Estimates for ideal, clean interfaces

ML-estimated r2SCAN+rVV10 predicts that ε-GaSe(0001) on a BaAu2P4(001) substrate has a work of separation W_sep of 0.2 J m-2.